Estimates for ideal, clean interfaces

B1 MgO (100) covered by C49 HfGe2 (010) / estimated r2SCAN+rVV10 (remark: this method failed a lab check: work of separation) / work of separation: 0.7 J m-2
I41/amd ScVO4(101) on P42/mnm MnF2(100) / estimated r2SCAN+rVV10 / work of separation: 0.8 J m-2
monoclinic La2Si2O7 (001) covered by tetragonal MnO2 (101) / estimated r2SCAN+rVV10 / work of separation: 1.6 J m-2
P6/mmm TaB2(10-12) on Pm-3m KHgF3(100) / estimated r2SCAN+rVV10 (remark: this method failed a lab check: work of separation) / work of separation: 3.4 J m-2
orthorhombic V2MoO8 (010) covered by γ-Ni (100) / estimated r2SCAN+rVV10 (remark: this method failed a lab check: work of separation) / work of separation: 2.3 J m-2
tetragonal CuGaS2 (101) covered by hexagonal MgB2 (0001) / estimated r2SCAN+rVV10 (remark: this method failed a lab check: work of separation) / work of separation: 1.6 J m-2
rhombohedral MgCN2 (11-20) covered by rhombohedral Bi2Te2Se (0001) / estimated r2SCAN+rVV10 / work of separation: 0.3 J m-2
Fd-3m LaPt2(100) on Fm-3m Cu(110) / estimated r2SCAN+rVV10 / work of separation: 2.7 J m-2
Pm-3n V3Sn(100) on Im-3m Li(100) / estimated r2SCAN+rVV10 / work of separation: 1.8 J m-2
Mo (110)/LiCl (110) interface / estimated r2SCAN+rVV10 (remark: this method failed a lab check: a work of adhesion's change between two substrates) / work of separation: 0.8 J m-2
Pd (111)/Mg-terminated KMgF3 (001) interface / estimated r2SCAN+rVV10 (remark: this method failed a lab check: a work of adhesion's change between two substrates) / work of separation: 0.6 J m-2
cubic TiRu (110) covered by marcasite-type NiSb2 (010) / estimated r2SCAN+rVV10 / work of separation: 2.6 J m-2